Machine-learning estimates, not calculations

We ran ML-estimated r2SCAN+rVV10 on I4/mmm WSi2(101) on I4/mmm HfH2(112) and found that its interface separation energy is 2.68 J/m².
When TaNi3(001)/ErAs(100) is calculated with ML-estimated r2SCAN+rVV10, the interface separation energy is 2.6 J/m².
When BiOBr(001)/AlInAs2(100) [zincblende (110)] is calculated with ML-estimated r2SCAN+rVV10, the interface separation energy is 0.19 J/m².
We ran ML-estimated r2SCAN+rVV10 on P63/m Nb3S4(10-10) on R32 Ni3S2(01-12) and found that its interface separation energy is 2.19 J/m².